ordered Al0.5Ga0.5NiPt2 (Cm) was studied in ML-r²SCAN, where its ρ·λ equals 13.1 ×10⁻¹⁶ Ω m².